Machine-learning estimates, not calculations

We ran surrogate r2SCAN+rVV10 on RuB2 (110) on a rhombohedral InSe (0001) substrate (remark: this method failed a lab check: work of separation) and found that its interface separation energy is 0.5 J/m².
We ran surrogate r2SCAN+rVV10 on NiSb (10-10) on a NbP (001) substrate and found that its interface separation energy is 2.6 J/m².
When TmAu (100) on a SrZn2P2 (0001) substrate is calculated with surrogate r2SCAN+rVV10 (remark: this method failed a lab check: work of separation), the interface separation energy is 2.12 J/m².
When MgF2 (110) on a LuPO4 (100) substrate is calculated with surrogate r2SCAN+rVV10, the interface separation energy is 0.61 J/m².